# Estimates from a network trained on simulations

1. HfO$_2$(001) (tetragonal zirconia structure)/Fe(110) interface: ML-r²SCAN+rVV10 with HSE06 band edges Schottky barrier height for electrons 1.85 eV
2. 2L-Zn$_2$In$_2$S$_5$: ML-r²SCAN+rVV10 (remark: this method failed a lab check) W$_{sep}$ 0.521 J/m²
3. amorphous Ti69Hf31 oxide: ML-r²SCAN+rVV10 (remark: a learned potential made the glass) Young's modulus of elasticity 132 GPa
4. monoclinic Ba$_2$CuGe$_2$ (C2/m): ML-r²SCAN+rVV10 predicted E$_g$ 0.00 eV
5. trigonal PtAu$_6$Al$_{10}$ (P-31m): ML-DFT (r2SCAN) plasma frequency ω$_p$ 5.80 eV
6. orthorhombic Ca$_2$As$_3$In$_4$Sb$_2$ (Cmmm): ML-DFT (r2SCAN) bulk modulus B$_0$ 46.9 GPa
7. triclinic Ho$_3$Al$_5$O$_{12}$ (P1), temperature: 300: ML-DFT (r2SCAN) direction-averaged phonon thermal conductivity of the isotopically pure crystal at 300 K from the Boltzmann transport equation with r2SCAN 8.9 W/mK
8. CrB-type TaB(111) contact to tetragonal Cu$_2$HgSiTe$_4$(001): ML-r²SCAN+rVV10 with HSE06 band edges (remark: this method failed a lab check) Schottky barrier height for electrons 0.31 eV
9. orthorhombic CaInAlSe$_4$ (Immm): ML-r²SCAN+rVV10 shear modulus 20.7 GPa
10. VP4 on SiGe(110): ML-DFT (r2SCAN) γ$_{int}$ 1.07 J/m²
11. orthorhombic K$_4$AuBi$_2$ (C222$_1$), (010) surface, from the bulk band edges: ML-hybrid DFT (HSE06) VBM depth below vacuum 2.54 eV
12. Ag6Sn12SbAs (P3m1): ML-r²SCAN+rVV10 shear modulus 17.1 GPa